# Estimates from a network trained on simulations (not calculations)

ML-DFT (r2SCAN) predicts that MgPd6Te2 [P-62m, #189] has a R(633 nm) of 57.2 %.
ML-DFT (r2SCAN) predicts that Ba2InYO5 [Cmc2_1, #36] has a glass limit of κ_lat of 0.820 W/(m·K).
ML-r2SCAN+rVV10 predicts that Sm3SeS2Cl3 [P2_1/c, #14] (for T = 300 K) has a phonon thermal diffusivity Dph of 0.86 mm²/s.
ML-r2SCAN+rVV10 shifted to the HSE06 gap gives Pb2Cu3O2(NO3)2(SO3)2 [Cmc21] an Abbe no. of 28.1.
ML-HSE06+SOC predicts that an InAlN (18.75% In)/AlGaN (37.5% Al) heterostructure grown on AlN(0001) has a predicted band gap of Al0.375Ga0.625N of 4.12 eV.
ML-r2SCAN+U predicts that La15BiCu8W8O48 [Pm, #6] has an energy gain of the FM state over the most stable alternative spin configuration of -4 meV per magnetic atom.
ML-DFT (r2SCAN) gives Rb6Te2O7 [C2/m, #12] a SOC-corrected cohesive energy of 3.42 eV atom⁻¹.
ML-DFT (r2SCAN) gives Al2Zn4Sn3IrPd2 [P2/m] a lowest plasmon energy of 14.5 eV.
ML-r2SCAN+rVV10 gives CaSnBi [Cmcm, #63] a DOS at EF with SOC of 0.444 per eV per atom.
ML-DFT (r2SCAN) gives MgAgZr [P-6m2] a wavelength of the reflectance dip of 541 nm.
ML-DFT (r2SCAN) predicts that Li3Zr2TiP3O15 [P2_1/c, #14] (for T = 300 K) has a Wigner coherence term as a percentage of total κL of 22.9.
ML-DFT (r2SCAN) gives CaNiIn3 [Cmmm, #65] a transverse acoustic velocity of 2.15 km/s.